ML-r²SCAN+rVV10 gives spinel-structured MgGa2O4(001) covered by CuAu(101) (remark: this method failed a lab check) a work of separation of 0.81 J/m².

ML-r²SCAN gives a (211) slab of Na2SiH6 [Fm-3m] a surface energy per unit area of 0.25 J/m².

ML-r²SCAN with HSE06 band edges predicts that sulfur at the fluorine position in iridium trifluoride [R-3c] (remark: further charges may be stable) has a (+/0) CTL above the VBM of 0.52 eV.

ML-r²SCAN predicts that LaRhPdAs2 [P4/nmm] has a modulus of elasticity in shear of 50 GPa.

ML-G0W0 with spin-orbit coupling predicts that Sn3Bi12PbSO21 [P-3m1] has a predicted E_g of 1.67 eV.

ML-r²SCAN gives Ca2V5Al5 [Pmmm] a K_0 of 79 GPa.

ML-r²SCAN predicts that amorphous Al39Ti31Hf17La13 oxynitride with 22% N (remark: a learned potential made the glass) has an ε(0) of 19.2.

ML-r²SCAN+U+rVV10 gives Cs3In2Br9 [P63/m] (remark: without LO-TO splitting) a highest phonon wavenumber at q = 0 (without LO–TO splitting) of 214 1/cm.

ML-r²SCAN predicts that amorphous S77Zn23 oxide (remark: a learned potential made the glass) has an ε(0) of 6.24.

ML-r²SCAN+rVV10 with HSE06 band edges predicts that monolayer MoSe2 on TiN(100) (remark: this method failed a lab check) has an E_c − E_F at the interface of 0.21 eV.

ML-r²SCAN predicts that the Au(Ti) alloy at 700 K has a grain boundary segregation free energy of -0.13 eV.

ML-HSE06 predicts that LiMgInS3 [Imm2] has a formation energy from the elements of -1.21 eV atom⁻¹.

ML-r²SCAN+rVV10 gives Rb2NaAs [Cmcm] a K_0 of 14.6 GPa.

ML-GGA-PBEsol gives PdBi2 [P4/mmm] a formation energy from the elements of -0.18 eV atom⁻¹.

ML-r²SCAN gives the (001) surface of Mg2ZrPd3 [P4/mmm] a vacuum work function of 3.44 eV.

ML-r²SCANh predicts that rubidium tellurate [Pnma] (remark: without LO-TO splitting) has a highest phonon wavenumber at q = 0 (without LO–TO splitting) of 842 1/cm.

ML-r²SCAN+rVV10 with HSE06 band edges gives Pnna GeAsSe(001) on C2/m Y2Si2O7(010), fit 2 a valence band lineup (GeAsSe measured from Y2Si2O7) of 0.50 eV.

ML-r²SCAN predicts that Hf3PtCu2 [P-3m1] has an intraband plasma frequency of 3.24 eV.

ML-r²SCAN predicts that inverse perovskite lithium barium fluoride has a static k value of 13.0.

ML-r²SCAN with HSE06 band edges predicts that Ir on an O-terminated diamond(001) substrate (remark: this method failed a lab check) has an E_c − E_F at the interface of 2.84 eV.

ML-r²SCAN predicts that CsSi21As3 [Pm] has a K_0 of 51.3 GPa.

ML-r²SCAN+rVV10 gives amorphous Sn62As25W13 oxide (remark: a learned potential made the glass) a formation energy per atom (E_form) of -1.74 eV atom⁻¹.

ML-r²SCAN gives a (10-2) slab of Sr2Ca3La10Sc10O35 [Pm] (from the bulk band edges) an ionization energy of 5.28 eV.

ML-r²SCAN gives Ru6ZnGa5 [Cmmm] a predicted E_g of 0.00 eV.